Values estimated by a neural network for possibly hypothetical materials:

Task: estimate the ML-r2SCAN+rVV10 result for cubic SrPd2(111) deposited on orthorhombic Al2TiO5(010) (remark: this method failed a lab check).
Answer: work of separation per unit area 1.3 J m⁻²

Q: What does ML-r2SCAN+rVV10 give for Al2Bi5Ca2Li5 (space group C2/m)?
A: The modulus of rigidity (G) is 23 GPa.

Q: What does ML-r2SCAN meta-GGA give for a dilute Ag solute in Au (space group Fm-3m)?
A: The solution energy referenced to the solute's elemental chemical potential is -0.2 eV.

Q: What does ML-r2SCAN with hybrid band edges give for a-Zr0.6C0.4O2 on a 1L WSe2 substrate (remark: a learned potential made the glass; this method failed a lab check)?
A: The electron tunneling barrier is 0.9 eV.

Q: What does ML-r2SCAN+rVV10 give for the (10-14) Al2InO6Sb surface (space group R-3)?
A: The IP is 5.8 eV.

Q: What does ML-r2SCAN meta-GGA give for the a-SiO2/a-HfO2 interface with Tc–Mg oxide interlayer (cation ratio 75:25) (remark: a learned potential made the glass; this method failed a lab check; the HfO2 is largely crystalline)?
A: The Vth shift is -0.26 V.

Q: What does ML-r2SCAN meta-GGA give for a neutral V_Sc center in In5Sc3Sn (space group P-62m) (under scandium-rich conditions)?
A: The formation enthalpy is 1.3 eV.

Q: What does ML-r2SCAN meta-GGA give for BMg2N4V (space group Pmn21) (at T = 300 K)?
A: The lattice contribution to thermal conductivity in the isotopically pure limit is 28 W/mK.

Task: estimate the ML-r2SCAN meta-GGA result for Fe3La2Ru6Y4 (space group Immm).
Answer: bulk elastic modulus 106 GPa

Task: estimate the ML model of a learned potential result for non-crystalline Se0.78Bi0.15Si0.07.
Answer: mass density 4.5 g/cm3

Q: What does ML-r2SCAN+rVV10 give for ordered Bi2Se1.5S1.5 (space group R3m) (at T = 300 K)?
A: The lattice contribution to thermal conductivity in the isotopically pure limit is 1.9 W/mK.

Q: What does ML-r2SCAN with HSE06 band edges give for a TiPdGe contact to In2AsP(110) (remark: this method failed a lab check)?
A: The n-type SBH is -0.1 eV.